Values estimated by a neural network for possibly hypothetical materials (not calculations).

According to ML-r²SCAN+rVV10, non-crystalline (Al<sub>2</sub>O<sub>3</sub>)<sub>0.408</sub>(HfO<sub>2</sub>)<sub>0.437</sub>(SiO<sub>2</sub>)<sub>0.155</sub> (remark: a learned potential made the glass) has a density of 5.40 g/cm³.